Calculated results with some random noise added

formula	case	theory	remark	depth of the +7/+6 level below the CBM [eV]
monoclinic HfO2	nearest-neighbor pair of a missing oxygen atom and nitrogen at an oxygen site	approximate HSE06	the host may rearrange around N_O–v_O(+7); N_O–v_O(+7) may not be converged; N_O–v_O(+6) may not be converged	4.95